Surrogate-model predictions for possibly hypothetical materials

ML-r2SCAN+rVV10 gives amorphous Nb81La7As7Ta5 oxide (remark: a learned potential made the glass) a formation energy per atom (E_form) of -2.8 eV/atom.
ML-r2SCAN+rVV10 predicts that amorphous La60Mo32Pb8 oxide (remark: a learned potential made the glass) has a formation energy per atom (E_form) of -3.1 eV/atom.
ML-r2SCAN+rVV10 gives amorphous Hf0.52Si0.48O1.66N0.226 (remark: a learned potential made the glass) a formation energy per atom (E_form) of -3.1 eV/atom.
ML-r2SCAN+rVV10 gives amorphous Si0.66Ga0.14La0.13B0.07O1.644N0.124 (remark: a learned potential made the glass) a formation energy per atom (E_form) of -2.8 eV/atom.
ML-r2SCAN+rVV10 predicts that amorphous 63.9In2O3–31.1SnO2–4.9ZrO2 (mol%) (remark: a learned potential made the glass) has a formation energy per atom (E_form) of -1.8 eV/atom.
ML-r2SCAN+rVV10 predicts that amorphous Al36P44C20 (mass density 1.929 g cm⁻³) (remark: a learned potential made the glass) has a formation energy per atom (E_form) of -0.2 eV/atom.
ML-r2SCAN+rVV10 predicts that amorphous Sr0.76Si0.24O1.097N0.095 (remark: a learned potential made the glass) has a formation energy per atom (E_form) of -3.0 eV/atom.
ML-r2SCAN+rVV10 gives amorphous 41.9In2O3–44.1SiO2–5.1Ga2O3–8.8ZnO (mol%) (remark: a learned potential made the glass) a formation energy per atom (E_form) of -2.2 eV/atom.
ML-r2SCAN+rVV10 gives amorphous 57.6TiO2–17.6Nb2O5–24.7BaO (mol%) (remark: a learned potential made the glass) a formation energy per atom (E_form) of -3.2 eV/atom.
ML-r2SCAN+rVV10 predicts that amorphous Zn47Lu38Ge12Sn3 oxide (remark: a learned potential made the glass) has a formation energy per atom (E_form) of -2.5 eV/atom.
ML-r2SCAN+rVV10 predicts that amorphous Y0.54Si0.46O1.53N0.133 (remark: a learned potential made the glass) has a formation energy per atom (E_form) of -3.3 eV/atom.
ML-r2SCAN+rVV10 predicts that amorphous Sr0.59Hf0.41O0.78N0.42 (remark: a learned potential made the glass) has a formation energy per atom (E_form) of -2.7 eV/atom.
ML-r²SCAN predicts that amorphous Zr35Cu26Y25B14 (remark: a learned potential made the glass) has a formation energy per atom (E_form) of -0.1 eV/atom.
ML-r2SCAN+rVV10 predicts that amorphous Al77Hf12Sr11 oxide (remark: a learned potential made the glass) has a formation energy per atom (E_form) of -3.3 eV/atom.
ML-r²SCAN gives amorphous Zr41B50Co9 (remark: a learned potential made the glass) a formation energy per atom (E_form) of -0.4 eV/atom.
ML-r2SCAN+rVV10 predicts that amorphous 77.5SiO2–8.1B2O3–7.5Y2O3–6.9ZrO2 (mol%) (remark: a learned potential made the glass) has a formation energy per atom (E_form) of -3.1 eV/atom.